formula, space group, theory, effective hole mass for density of states calculations [m0]
Ba₃SrMo₂O₉, P3̄m1, ML-r2SCAN+U, 6.4
NaAl2GaBr4, P2/m, ML-r2SCAN+rVV10, 0.72
In₃O₄F, Cc, ML-DFT-r2SCAN, 9.7
RbGeF3, P21/m, ML-r2SCAN+rVV10, 5.8